Machine-learning estimates, not calculations

Q: What does ML-predicted HSE06 give for substitutional Lu on the Al site and S on the O sublattice side by side in α-Al2O3?
A: The charge-conserving binding energy for Lu_Al(0) + S_O(+4) → Lu_Al–S_O(+4) is 1.1 eV.

Task: estimate the surrogate HSE06 result for the Se_O-Ti_Zr complex in monoclinic ZrO2 (P21/c).
Answer: binding energy evaluated at the conduction band's bottom 0.59 eV

Task: estimate the ML-predicted HSE06 result for the nearest-neighbour configuration of Sr at a site normally held by B and a vacant B site in h-BN (remark: shallow levels aren't counted).
Answer: location of ε(0/-1) above the valence band edge 2.38 eV

Q: What does ML-predicted HSE06 give for substitutional Se on the C sublattice paired with a F atom at an interstitial site in 4H-SiC (remark: shallow levels aren't counted)?
A: The 0/-1 charge-state transition energy above the VBM is 2.97 eV.

Q: What does ML-predicted HSE06 give for a complex of an As atom occupying a Hf site and a K_i interstitial in monoclinic HfO2 (remark: shallow levels aren't counted)?
A: The location of ε(0/-2) above the valence band edge is 4.45 eV.

Q: What does surrogate HSE06 give for a complex of an As atom occupying a N site and Ca substituting for Al in wurtzite AlN?
A: The binding energy (positive if they attract) (As_N(+2) + Ca_Al(0) → As_N–Ca_Al(+2)) is 1.99 eV.

Task: estimate the surrogate HSE06 result for a complex of a carbon atom occupying a zirconium site and a La_Zr substitution in HfZrO4 (Pc) (an ordered alloy) (remark: shallow levels aren't counted).
Answer: ε(0/-1) referenced to the valence band edge 1.18 eV